| compound | space group | functional | ν of the strongest IR band [1/cm] |
|---|---|---|---|
| Sm$_2$MnScO$_6$ | P-1, no. 2 | ML-PBEsol+U | 381 |
| Mg4Te3S | Pmn21 | ML-r2SCAN+rVV10 and r2SCAN | 289 |
| CsIn$_4$Ag$_3$Hg$_8$S$_{16}$ | P-3m1, no. 164 | ML-r2SCAN meta-GGA | 221 |
| AgBSe$_2$ | I-42d, no. 122 | ML-r2SCAN meta-GGA | 548 |
| NaNiAtO$_6$ | P312, no. 149 | ML-r2SCAN meta-GGA | 518 |
| CuTi$_4$O$_9$ | P321, no. 150 | ML-r2SCAN meta-GGA | 282 |
| La$_3$BS$_6$ | Cmc2$_1$, no. 36 | ML-r2SCAN meta-GGA | 439 |
| CaSnSi2O6 | C2/c, No. 15 | ML-r2SCAN+U and HSE06 | 900 |
| SrAgScS3 | P21/m | ML-r2SCAN meta-GGA | 190 |
| Ba2V3F10 | Cm | ML-r2SCAN+U and HSE06 | 399 |
| AsON | C2/m | ML-r2SCAN meta-GGA | 592 |
| Ni$_5$Y$_8$Mn$_4$O$_{21}$ | I4/m, no. 87 | ML-r2SCAN+U and HSE06 | 347 |
| YSc$_7$In$_8$N$_{16}$ | I-42d, no. 122 | ML-r2SCAN meta-GGA | 448 |
| Ba$_3$AlF$_9$ | Pnma, no. 62 | ML-r2SCAN meta-GGA | 590 |
| RbCoOSe | Cmcm, no. 63 | ML-r2SCAN and HSE06 | 699 |
| NaBeAs | P4/nmm, no. 129 | ML-r2SCAN meta-GGA | 403 |